A fitted model's guesses for materials that may not exist

When double perovskite Ba2O6RuTm is calculated with ML-r²SCAN and HSE06, the clamped-ion dielectric permittivity ε(∞) is 5.08.